Machine-learning estimates, not calculations

{"compound": "Pnma Ni3B(010)/P6/mmm HfB2(10-11) junction", "method": "ML-predicted r2SCAN+rVV10", "interfacial work of separation [J/m^2]": 5.08}
{"compound": "Fd-3m MgIn2S4(100) on I-42m Ag2ZnSnS4(001)", "method": "ML-predicted r2SCAN+rVV10", "interfacial work of separation [J/m^2]": 0.52}